Values estimated by a neural network for real and hypothetical materials

[ML-r²SCAN+rVV10] Tl₅Te₃ in Cmcm: solar absorptance of an opaque sample = 54.2 %
[ML-r2SCAN] Rh₂N in P2₁3: solar absorptance of an opaque sample = 36.4 %
[ML-r2SCAN] Ti2Sn2Cu2ScPt in I4/mmm: solar absorptance of an opaque sample = 48.2 %
[ML-r2SCAN] CaPtIn in P-62m: solar absorptance of an opaque sample = 36.2 %
[ML-r²SCAN+rVV10] Ac₄BiSbTe₂ in P2/m: solar absorptance of an opaque sample = 61.5 %
[ML-r2SCAN] Ca₃PtZn₃Ge₂ in P6̄2m: solar absorptance of an opaque sample = 46.7 %
[ML-r2SCAN] ordered W₁.₅Mo₀.₅N₃ in P6₃/mcm: solar absorptance of an opaque sample = 61.7 %
[ML-r2SCAN] Hf₃Ti₂As₂ in C2/m: solar absorptance of an opaque sample = 45.9 %
[ML-r2SCAN] TiCa₃Sb₄ in P3m1: solar absorptance of an opaque sample = 58.7 %
[ML-r2SCAN] Zn₂Ga₃Sn in Cmcm: solar absorptance of an opaque sample = 12.6 %
[ML-r2SCAN] Ca₄Pd₂Au₅ in P2/m: solar absorptance of an opaque sample = 41.8 %
[ML-r2SCAN] ordered Ba₀.₂₅Sr₁.₇₅Si in I4/m: solar absorptance of an opaque sample = 58.1 %
[ML-r2SCAN] Hf₂Ag in I4/mcm: solar absorptance of an opaque sample = 38.5 %
[ML-r2SCAN] HfMg₃Ir₂ in Pmc2₁: solar absorptance of an opaque sample = 41.3 %
[ML-r2SCAN] Sr3Lu9Ag2Rh2 in I4/mmm: solar absorptance of an opaque sample = 44.5 %
[ML-r²SCAN+rVV10] Sc₃Zr₂Sb in Immm: solar absorptance of an opaque sample = 43.9 %